Estimates, from a fitted model

Each compound, then its ML-estimated band gap [eV]
RbSiB6 2.20
NdFeGeTe 0.24
Ag2ZnGeSe4 1.61
Al0.07Ga0.93N (space group P63mc, #186) 3.50
KNa2PS4 3.75
La2O10SrZr3 5.08
Cs2Al2SiS6 4.14
Rb5GeSb3 0.86